# Values estimated by a neural network for materials that may not exist (not simulated directly)

## Zr64AgPd7 (space group I4/mmm)
ML-r²SCAN results
bulk modulus −V(∂P/∂V): 98 GPa

## tetragonal YNi4Pt (space group I-4, no. 82)
ML-r²SCAN results
bulk modulus −V(∂P/∂V): 170 GPa